Machine-learning estimates, not calculations

theta-Al2O3, I on the O sublattice in the first coordination shell of an interstitial Cu atom
functional: estimated HSE06
remark: shallow levels aren't counted
location of ε(+4/+3) above the valence band edge: 0.09 eV